ML-r2SCAN + SOC gives C12H16Cu3N16O2 [C2/m] a valence spin splitting of 0.0 meV.
ML-r2SCAN + SOC gives CsScGeS3 [R-3m] a valence spin splitting of 0.0 meV.
ML-r2SCAN + SOC gives Ca2NiF8 [C2/m] a valence spin splitting of 0.0 meV.
ML-r2SCAN + SOC gives ZnCdGe4Te3S3 [F-43m] a valence spin splitting of 33.5 meV.
ML-r2SCAN + SOC predicts that LuWN<sub>3</sub> [P2<sub>1</sub>/m, No. 11] has a valence spin splitting of 0.0 meV.
ML-r2SCAN + SOC gives Sr<sub>3</sub>GeO<sub>4</sub> [C2, No. 5] a valence spin splitting of 0.2 meV.
ML-r2SCAN + SOC gives C<sub>16</sub>H<sub>13</sub>BrFTi<sub>3</sub>Se<sub>2</sub>S [P-1, No. 2] a valence spin splitting of 0.0 meV.
ML-r2SCAN + SOC gives AgFe<sub>2</sub>O<sub>2</sub>(AsO<sub>4</sub>) [C2/c, No. 15] a valence spin splitting of 0.0 meV.
ML-r2SCAN + SOC gives In<sub>2</sub>SiF<sub>6</sub> [Fm-3m, No. 225] a valence spin splitting of 0.0 meV.
ML-r2SCAN + SOC gives C<sub>14</sub>H<sub>19</sub>IO [P2<sub>1</sub>/m, No. 11] a valence spin splitting of 0.0 meV.
ML-r2SCAN + SOC gives NaScGeSe<sub>3</sub> [P2<sub>1</sub>/m, No. 11] a valence spin splitting of 0.0 meV.
ML-r2SCAN + SOC gives C7H6CoN5 [P21] a valence spin splitting of 1.9 meV.
ML-r2SCAN + SOC predicts that AlAsSe<sub>3</sub> [C2/m, No. 12] has a valence spin splitting of 0.0 meV.
ML-r2SCAN + SOC predicts that Rb4Ti5O12 [P-3m1] has a valence spin splitting of 0.0 meV.
ML-r2SCAN + SOC predicts that BaGdSnB<sub>5</sub>O<sub>12</sub> [Pmc2<sub>1</sub>, No. 26] has a valence spin splitting of 0.4 meV.
ML-r2SCAN + SOC gives Cu2B2Se3S [C2] a valence spin splitting of 20.9 meV.
ML-r2SCAN + SOC predicts that BeSiN2 [Pmc21] has a valence spin splitting of 0.0 meV.
ML-r2SCAN + SOC gives Al<sub>3</sub>TlSn<sub>2</sub>Se<sub>10</sub> [I4/mcm, No. 140] a valence spin splitting of 0.0 meV.
ML-r2SCAN + SOC gives CaH23C18N2O9 [P21/c] a valence spin splitting of 0.0 meV.
ML-r2SCAN + SOC predicts that ZrFTeBr [R3m] has a valence spin splitting of 60.4 meV.
ML-r2SCAN + SOC predicts that ordered CdAs<sub>1.5</sub>P<sub>0.5</sub> [C2, No. 5] has a valence spin splitting of 13.3 meV.
ML-r2SCAN + SOC gives Mg<sub>4</sub>Y<sub>2</sub>O<sub>9</sub> [P2<sub>1</sub>/c, No. 14] a valence spin splitting of 0.0 meV.
ML-r2SCAN + SOC predicts that LiCuBeAl<sub>2</sub>S<sub>5</sub> [P2<sub>1</sub>, No. 4] has a valence spin splitting of 0.2 meV.
ML-r2SCAN + SOC gives Rb2Sr8Ca6ZrTe17 [Fm-3m] a valence spin splitting of 0.0 meV.